Machine-learning estimates, not calculations

compound & space group & case & theory & result \\
\hline
4H-SiC & P63mc & C on Si's site next to interstitial vanadium (V, which isn't a vacancy) & ML-predicted HSE06 & E$_b$ (neutral defects, energy cost of separating the pair) 1.89 eV \\
baddeleyite-type HfO2 & - & first-neighbour pair formed by the La_Hf substitutional defect and substitutional Mo on the Hf site & ML-estimated HSE06 & energy lowering upon pairing, La_Hf(-1) + Mo_Hf(+1) → La_Hf–Mo_Hf(0) 0.4 eV \\